Estimates, from a fitted model

Columns: ML-estimated static dielectric constant; ML-estimated volume per atom V₀ [Å³]
V4Fe3Se3O22 is 12 13.3
KP4ClO6 is 6.0 17.3
RbI5O9 is 10 18.0
CrH6SeO7 is 5.7 9.7
TePt3O6 is 13 12.6
NaNbZnO4 is 13 12.4
Hf3Sn0.9Si0.1O8 is 19 11.5
LiDyS2 is 16 21
CaGaGeO4(OH) is 10 11.0
K2CW3O12 (P21/c, monoclinic) is 18 14.1
Cd3LaTa3O12 (R-3m, rhombohedral) is 34 12.9
IBr3 is 5.0 35
BaYO3 is 24 16.3
Ba2MgSeO6 is 12 12.9
Y4HfSe8 is 23 24
MgHfTiO5 is 17 12.0
Cd0.9Zn0.1As2 is 17 25
K4Cr4As2Mo2O21 is 9 15.1
NiAs1.2P0.8 is 21 15.7
MgBeTi2O6 is 19 9.8
Ba2YbCe0.018Nb0.96Ru0.04O6.04 is 35 14.7
P2Se2O9 is 8 12.7
potassium tetraiodozincate is 5.8 41
Mo2PbSe2S11 is 11 25
CuGa0.36Cr0.64O2 is 10 11.0
ErV3H6O6 is 11 8.4
SrClI (Pnma, orthorhombic) is 9 32
Cd0.98Al0.02O is 18 13.0
HoLuO3 is 19 13.7
Sr5LaTa3Bi2O17 is 56 14.8
Sr1.2Ba0.8TbNbCe0.018O6.036 is 34 14.7
PbTi0.38Sn0.62O3 is 629 13.3